crystal	theory	shortest interatomic distance across the interface [angstrom]
rock-salt terbium nitride (100) with a monoclinic InGa3N4(010) [wurtzite (11-20)] overlayer	ML-r2SCAN+rVV10	2.09